Estimates from a network trained on simulations for materials that may not exist (not simulated directly)

When a-Cr8Ge43Se30S19 is calculated with ML-r2SCAN+rVV10 (remark: a learned potential made the glass), the E-modulus is 33.0 GPa. We ran ML-DD-RSH-CAM on a missing Cl atom (V_Cl) in RbZn2(AlO3)Cl2 (R32, No. 155) (remark: further charges may be stable) and found that its charge-state transition level (0/+1) referenced to the VBM is 6.22 eV. We ran ML-DFT (r2SCAN) on LaPt5/CdTe (001) and found that its areal energy density of the interface is 0.35 J/m2. We ran ML-r2SCAN+rVV10 on a P6/mmm CoSn (0001)/P6_3/mmc MoS2 (0001) junction (remark: this method failed a lab check) and found that its work of separation per unit area is 1.23 J/m2. When YIn/AlGaN2 (000-1) is calculated with ML-r2SCAN with HSE06 band edges (remark: this method failed a lab check), the φBn is 1.60 eV. When P-3m1 Ti2O(0001) on P42/nmc HfO2(001) is calculated with ML-r2SCAN+rVV10 with HSE06 band edges (remark: this method failed a lab check), the φBn is 1.23 eV. When the Pnma Sr3SiO (100)/P6_3/mmc MoSe2 (0001) heterojunction is calculated with ML-r2SCAN+rVV10 with HSE06 band edges, the band offset VBM(film) − VBM(substrate) is 1.06 eV. We ran ML-DFT (PBEsol) on Ho3Al (Pm-3m, No. 221) and found that its compression modulus is 56 GPa.